A fitted model's guesses (not first-principles results).

- Ag2MnV2Te6 (C2/m): ML-r²SCAN+rVV10 estimated band gap 0.00 eV
- tetragonal Ir$_{31}$Nb (I4/mmm): ML-r2SCAN estimated band gap 0.00 eV
- tetragonal Bi$_4$Sn$_2$GaNb$_9$ (P4$_2$nm): ML-PBEsol estimated band gap 0.00 eV
- monoclinic Ti$_2$HfSeC (Cc): ML-r2SCAN estimated band gap 0.00 eV